Machine-learning estimates, not calculations

[ML-HSE06] HfO2 (Pca21), Na replacing a Hf atom paired with substitutional Na on the Hf sublattice: binding energy (positive if they attract) (Fermi level at mid-gap) = -1.34 eV
[estimated HSE06] α-Al2O3, As_O-Cu_i pair (remark: shallow levels aren't counted): transition level for +5/+4 relative to the VBM = 0.63 eV